These calculated values have been blurred a little, so none is exact

formula	space group	system	method	remark	result
polar orthorhombic HfO2	-	Sc_Hf-Ta_Hf complex	approximate HSE06	-	stabilization energy of the pair in Sc_Hf(-1) + Ta_Hf(0) → Sc_Hf–Ta_Hf(-1) 0.42 eV
α-quartz SiO2	-	S_O-Zr_Si complex	approximate HSE06	some electrons of S_O–Zr_Si(-2) may be the host's own	complex binding energy with E_F at the conduction band's bottom 1.6 eV
hafnon (HfSiO4)	-	Si on Hf's site next to a vacancy of Hf	approximate HSE06	-	fixed-charge binding energy (q = -1) 2.5 eV
monoclinic ZrO2	-	substitutional C on the O site paired with a vacant O site at nearest-neighbour distance	approximate HSE06	-	neutral complex dissociation energy 3.6 eV
diamond (C)	-	nearest-neighbor pair of Mg at a C site and Be in place of one C atom	approximate HSE06	-	complex binding energy, Be_C(-1) + Mg_C(+1) → Be_C–Mg_C(0) 6.39 eV
Si-I	-	complex of S at a Si site and S replacing a Si atom	approximate HSE06	-	binding energy (positive if they attract) (between neutral defects) 2.62 eV
α-Al2O3	R-3c	complex of a C_Al substitution and a La_Al substitution	approximate HSE06	-	binding energy (positive if they attract) (C_Al(-1) + La_Al(0) → C_Al–La_Al(-1)) 1.12 eV
4H-SiC	-	S at a C site next to Sc at a Si site	approximate HSE06	-	binding energy (attraction positive) for S_C(+2) + Sc_Si(-1) → S_C–Sc_Si(+1) 1.79 eV